monoclinic Nd7HfNi14P16 (C2/m) | ML-DFT (r2SCAN) | elastic constant (C66) 72.1 GPa
tetragonal PuNbS (P4/nmm) | ML-r²SCAN+rVV10 | elastic constant (C66) 89.8 GPa
monoclinic Ac4CoO8 (C2/c) | ML-r²SCAN+U | elastic constant (C66) 48.8 GPa
tetragonal VTa2B2 (P4/mbm) | ML-DFT (r2SCAN) | elastic constant (C66) 197.3 GPa
tetragonal La2Y10Al10ZnCu5 (P4/mmm) | ML-DFT (r2SCAN) | elastic constant (C66) 51.2 GPa
monoclinic Al2CuPdO6 (P21/c) | ML-DFT (r2SCAN) | elastic constant (C66) 96.5 GPa
Mn2Ni9Ir (P4/mmm) | ML-DFT (r2SCAN) | elastic constant (C66) 141.9 GPa
Pt6AgZn (P4/mmm) | ML-DFT (r2SCAN) | elastic constant (C66) 88.3 GPa
orthorhombic KTa2O4 (Pbcm) | ML-DFT (r2SCAN) | elastic constant (C66) 45.5 GPa
tetragonal Ca4CoRu3 (I4/mmm) | ML-DFT (r2SCAN) | elastic constant (C66) 23.3 GPa
monoclinic Ta2Ga3Al (C2/m) | ML-DFT (r2SCAN) | elastic constant (C66) 95.4 GPa
tetragonal Ta3NbMo2 (P4/mmm) | ML-DFT (r2SCAN) | elastic constant (C66) 43.1 GPa
monoclinic Ti2Nb3C4 (C2/m) | ML-DFT (r2SCAN) | elastic constant (C66) 165.4 GPa
monoclinic Zn5Mn3O8 (Pm) | ML-r²SCAN+U | elastic constant (C66) 32.0 GPa
tetragonal TaTi2Al8Zn7 (P4/mmm) | ML-DFT (r2SCAN) | elastic constant (C66) 81.3 GPa
tetragonal Ba3Sr3Ca7Y7Ag8 (I4/mmm) | ML-DFT (r2SCAN) | elastic constant (C66) 15.1 GPa
orthorhombic LaPSe (Pnma) | ML-DFT (r2SCAN) | elastic constant (C66) 37.1 GPa
orthorhombic LaBe13AlSb3 (F222) | ML-r²SCAN+rVV10 | elastic constant (C66) 68.2 GPa
monoclinic Si14Ag2H36C15I4N8 (P21/c) | ML-r²SCAN+rVV10 | elastic constant (C66) 9.8 GPa
monoclinic Rh2AgZn6 (C2/m) | ML-DFT (r2SCAN) | elastic constant (C66) 69.6 GPa
ScCu5AuP2 (P4/mmm) | ML-DFT (r2SCAN) | elastic constant (C66) 24.9 GPa
La2Ir4AlSb3 (P-4m2) | ML-DFT (r2SCAN) | elastic constant (C66) 39.0 GPa
Pd3Ga2 (P4/mbm) | ML-DFT (r2SCAN) | elastic constant (C66) 59.7 GPa
monoclinic ZrTiSe4 (P2/m) | ML-r²SCAN+rVV10 | elastic constant (C66) 40.9 GPa